Estimates, from a fitted model

# ML-estimated thermal conductivity [W/(m K)]; ML-estimated θ_D [K]
Be0.04Cd0.96Te is 2.8 161
AgBiP2Se5.7Te0.3 is 1.0 166
TiSiS4 (Cmmm) is 2.5 330
La3Al5O12 is 6.8 576
CeFe3.2Os0.8P12 is 12 628
K2TiO3 is 2.3 368
TlPt2Se3 is 1.8 153
Mg8Sn3Si is 3.8 385
K2LiGa2 is 20 206
Sb2OF4 is 0.9 210
In4GeSe8 is 1.0 187
Ni2P2O5 is 5.1 457
ScSiN2 is 29 766
Ca3Mn2SiF14 is 1.6 413
Cu2VO3(AsO4) is 2.5 375
SmBa2ReSe6 is 0.62 187